Estimates for ideal, clean interfaces

Calculations on Cmcm Y3Ge4(001)/P4/mmm MnGa(001) with ML-predicted r2SCAN+rVV10 yield a separation work of 2.59 J/m².
With ML-predicted r2SCAN+rVV10, we obtain for Cmcm LaRh(111) on P63/mmc Dy(0001) a separation work of 2.15 J/m².